ML-r2SCAN+U gives Ge3B7O13Cl (#161) a predicted band gap volume deformation potential of -0.1 eV.

ML-r2SCAN predicts that ZnYTlF6 (#14) has a predicted band gap volume deformation potential of 1.8 eV.

ML-r2SCAN+rVV10 predicts that Tl2Sn2Te5 (#137) has a predicted band gap volume deformation potential of 4.3 eV.

ML-r2SCAN predicts that ordered Zn0.5Cd0.5S (#156) has a predicted band gap volume deformation potential of -2.7 eV.

ML-r2SCAN predicts that K5Zr2F13 (#12) has a predicted band gap volume deformation potential of -0.9 eV.

ML-r2SCAN predicts that NbO(SO4) (P-1) has a predicted band gap volume deformation potential of 0.5 eV.

ML-r2SCAN+U predicts that MnTaNbO6 (#102) has a predicted band gap volume deformation potential of 5.5 eV.

ML-r2SCAN+U predicts that CdNiP2O7 (P-421m) has a predicted band gap volume deformation potential of -3.1 eV.

ML-r2SCAN gives BaY2Sc6TiN10 (#164) a predicted band gap volume deformation potential of 1.3 eV.

ML-r2SCAN predicts that SrGe2F6 (C2/c) has a predicted band gap volume deformation potential of 1.1 eV.

ML-r2SCAN+U gives InTiO3 (P2/m) a predicted band gap volume deformation potential of -1.3 eV.

ML-r2SCAN+U predicts that CrSnZrO6 (P63/mmc) has a predicted band gap volume deformation potential of -1.9 eV.

ML-r2SCAN predicts that yttrium scandate (#155) has a predicted band gap volume deformation potential of -2.1 eV.

ML-r2SCAN predicts that CeNbF5 (#74) has a predicted band gap volume deformation potential of -0.2 eV.

ML-r2SCAN predicts that Ag2MgO4 (I41/a) has a predicted band gap volume deformation potential of -0.9 eV.

ML-r2SCAN gives Hf3Mg9Zr4Ti2N18 (#1) a predicted band gap volume deformation potential of 0.7 eV.

ML-r2SCAN+rVV10 predicts that CsGdTe2 (#166) has a predicted band gap volume deformation potential of 2.3 eV.

ML-r2SCAN+rVV10 predicts that SbS5F (P1) has a predicted band gap volume deformation potential of 2.3 eV.

ML-r2SCAN gives CaBi6Ta4O20 (#2) a predicted band gap volume deformation potential of 0.3 eV.

ML-r2SCAN+rVV10 predicts that CoH13C11N5O4 (#2) has a predicted band gap volume deformation potential of 0.5 eV.

ML-r2SCAN gives Ca6Gd2YNb3O18 (#14) a predicted band gap volume deformation potential of -0.8 eV.

ML-r2SCAN predicts that CaScO3 (#15) has a predicted band gap volume deformation potential of -1.6 eV.

ML-r2SCAN+U predicts that NbAsO4 (C2/m) has a predicted band gap volume deformation potential of 0.1 eV.